These calculated values have been blurred a little, so none is exact.

The approximate HSE06 + SOC result for the hole barrier from the first layer into the second of InSb$_{0.125}$As$_{0.875}$/Al$_{0.1875}$In$_{0.8125}$As on a (001) AlSb substrate is 0.01 eV.
In the case of a B-vacancy complex in α-Ge, the transition level above valence band (-2/-3) from approximate r2SCAN is 0.2 eV.
The approximate r2SCAN+rVV10 with HSE06 band edges result for the hole barrier from the lower sheet into the upper of a MoSeS/MoSSe van der Waals heterostructure (remark: this method failed a lab check: barrier for holes) is 1.1 eV.
For the segregation energy (from the interior of InP) of N in place of As or P at the interface of In0.5Ga0.5As on InP(001) (0.72×10¹⁴ per cm²), approximate r2SCAN yields about 0.08 eV.
Approximate r2SCAN (VASP, relaxed) predicts the segregation energy from the bulk for As for Si in plane 1 (site 1, with 3 Ti, 2 Ge and 1 Si as neighbours) at a contact of amorphous Ti0.62(Si,Ge)0.38 on Si0.5Ge0.5, sample 3 to be about -1.20 eV.
Within the approximate r2SCAN approximation, the unrelaxed work of separation for a crystalline W$_{3}$TaN$_{4}$ electrode on HfO$_{2}$, interfacial oxygen 4.5 nm⁻² (remark: a learned potential made the glass) takes the value about 3.89 J/m².
Property: hole barrier from the first layer into the second; system: GaSb$_{0.6875}$As$_{0.3125}$/GaSb$_{0.5}$As$_{0.5}$ on a (001) InP substrate; approximate HSE06 + SOC value: 0.1 eV.
The approximate r2SCAN value of the top of the highest hop in which the guest moves for O-vacancy-assisted migration of O-site F in rhombohedral LaAlO$_{3}$ (R$\bar{3}$c, #167, singly positive) (remark: At the highest saddle the closed shell isn't the lowest electronic state) is about 3.01 eV.
